Estimates, from a fitted model

ML-estimated high-frequency dielectric constant:
Na2SmF5: 2.03
CeAlI3Cl9: 3.40
Te0.2O0.8: 4.29
monoclinic MgNd2MnO6 (P21/c): 4.76
tetragonal SrNdGaS4 (I4/mmm): 5.6
CaMn0.7Ir0.3O3: 7.6
InAgHg2Te4: 11.1
DyFe3F12: 2.41
ScPbF7: 2.28
Ca0.95Mn0.05O: 3.50
TlF0.95H0.05: 4.22
Sr2Mg2Fe12O22: 4.83
orthorhombic Y2Te3 (Fddd): 8.6
Y2Tm3Cr5O20: 4.57
YAl2H4O6: 3.03
Sr(OH)Cl: 2.77
Zn2CuTeO6: 3.99
Cd0.77Zn0.23O: 5.1
Cu0.89Ge2.522Si0.078P2.5: 14.7
NdScZnO4: 4.14
TlInS1.6Se0.4: 7.5
Sc0.5Y0.5Cl3 (R-3): 3.10
CoBr3: 5.2
NiGaMnO6: 7.6
Cr2CdTe4: 10.4
Mg0.42Nb1.58O6.39Pb1.83: 5.7
CaI1.4Br0.6: 3.50
MgGeP2: 8.2
MgSF: 3.21
rhombohedral CoMoF6 (R-3): 2.50
SiV4S8: 11.3
Na6CeVSb5: 10.2